Surrogate-model predictions

Au(111) on Y2Si2O7(111) (thortveitite structure) by surrogate r²SCAN+rVV10 (remark: this method failed a lab check: a work of adhesion's change between two substrates) => work of separation 0.65 J/m²
Fm-3m Rh(111) on R-3m PdCoO2(01-15) by surrogate r²SCAN+rVV10 => work of separation 3 J/m²
Pm-3m LaAlO3(100) on R-3m NaLuS2(10-14) by surrogate r²SCAN+rVV10 => work of separation 1.6 J/m²
Nb$_3$B$_2$(110)/Nb$_{21}$S$_8$(100) stack by surrogate r²SCAN+rVV10 => work of separation 4.23 J/m²
LaSn$_3$(110)/ZnAl$_2$S$_4$(110) stack by surrogate r²SCAN+rVV10 (remark: this method failed a lab check: work of separation) => work of separation 1.03 J/m²
SiC$_2$N$_4$(111)/PtF$_4$(010) stack by surrogate r²SCAN+rVV10 => work of separation 1.23 J/m²
Co$_2$AlSi$_2$(0001)/CdTe(100) stack by surrogate r²SCAN+rVV10 (remark: this method failed a lab check: work of separation) => work of separation 0.62 J/m²
P63/mmc V2AlC(0001) on Cmc21 Rb2S3(110) by surrogate r²SCAN+rVV10 (remark: this method failed a lab check: work of separation) => work of separation 1.89 J/m²
P63/mmc Zr(10-11) on R-3m MgB9N(10-11) by surrogate r²SCAN+rVV10 (remark: this method failed a lab check: work of separation) => work of separation 4.46 J/m²
B$_{13}$C$_2$(0001)/YPt$_2$(111) stack by surrogate r²SCAN+rVV10 => work of separation 5.08 J/m²
V$_8$N(110)/RbGeI$_3$(100) stack by surrogate r²SCAN+rVV10 (remark: this method failed a lab check: work of separation) => work of separation 1.9 J/m²
Cmcm NbB(010) on Cmcm SnSe(010) by surrogate r²SCAN+rVV10 (remark: this method failed a lab check: work of separation) => work of separation 2.39 J/m²
Ba$_2$In$_2$O$_5$(100)/BaZnF$_4$(010) stack by surrogate r²SCAN+rVV10 => work of separation 0.79 J/m²
SrBi$_2$Ta$_2$O$_9$(100)/ilmenite-type CaSnO$_3$(10-14) stack by surrogate r²SCAN+rVV10 => work of separation 1.62 J/m²
YGe$_3$(010)/CaIn$_2$P$_2$(10-12) stack by surrogate r²SCAN+rVV10 (remark: this method failed a lab check: work of separation) => work of separation 1.87 J/m²
Rh(111)/SeO$_2$(100) stack by surrogate r²SCAN+rVV10 (remark: this method failed a lab check: work of separation) => work of separation 0.92 J/m²
Pt$_3$Ge(211)/MgF$_2$(101) stack by surrogate r²SCAN+rVV10 (remark: this method failed a lab check: work of separation) => work of separation 0.52 J/m²
I-42m V3S(110) on P4/nmm TaMoN(001) by surrogate r²SCAN+rVV10 => work of separation 3.08 J/m²
Ti(0001) on TiO2(101) (rutile structure) by surrogate r²SCAN+rVV10 (remark: this method failed a lab check: a work of adhesion's change between two substrates) => work of separation 3.54 J/m²
Cu(111)/ZnAl$_2$O$_4$(001) stack by surrogate r²SCAN+rVV10 (remark: this method failed a lab check: a work of adhesion's change between two substrates) => work of separation 0.93 J/m²
monoclinic MoO$_2$(10-1)/LuPd(111) stack by surrogate r²SCAN+rVV10 => work of separation 2.43 J/m²
Ce(001)/V-terminated V$_3$Si(111) stack by surrogate r²SCAN+rVV10 (remark: this method has passed no lab check, and failed one on pairs that react) => work of separation 3.21 J/m²
Fm-3m YH2(110) on P213 RuSi(100) by surrogate r²SCAN+rVV10 (remark: this method failed a lab check: work of separation) => work of separation 2.38 J/m²
AgGaSe$_2$(101)/Ba$_2$PbO$_4$(001) stack by surrogate r²SCAN+rVV10 => work of separation 0.85 J/m²